These calculated values have been blurred a little, so none is exact

At the approximate HSE06 level, the nearest-neighbour configuration of the O vacancy and an empty O lattice site in zircon, ZrSiO4 shows a binding energy when E_F lies at the valence band's top of 1.08 eV.
At the approximate HSE06 level, F on O's site next to interstitial H in α-quartz SiO2 shows a distance of the 0/-2 level below the conduction band of 0.48 eV.
At the approximate HSE06 level, Sc substituting for Hf next to an extra, interstitial H atom in Hf0.5Zr0.5O2 in hafnia's polar orthorhombic form, with Hf and Zr in alternate (001) planes (remark: the host may rearrange around Sc_Hf(+1)) shows a binding energy with the Fermi level at the host's own trapped hole's level of 0.1 eV.
At the approximate HSE06 level, the nearest-neighbour configuration of N substituting for O and an interstitial H atom in cuprite Cu2O shows a binding energy (Fermi level at the valence band's top) of 1.38 eV.
According to approximate r2SCAN, K_int in the +1 charge state in Al2O3 (R-3c) (corundum) has a migration enthalpy (within the (0 0 1) plane) of 2.43 eV.
At the approximate HSE06 level, a complex of an Al atom occupying a Si site and a Ni interstitial in Si-I shows a reaction energy gain for Al_Si(-1) + Ni_i(0) → Al_Si–Ni_i(-1) of 0.24 eV.
According to approximate HSE06, a nearest-neighbor pair of O in place of one N atom and Ge in place of one Si atom in beta-Si3N4 (remark: the host may rearrange around O_N(0)) has a neutral-state association energy of 0.64 eV.
According to approximate r2SCAN, interstitially diffusing K in the +1 charge state in GaSb (F-43m) (zinc-blende) has an energy barrier for diffusion (excluding formation) (in all three dimensions) of 1.19 eV.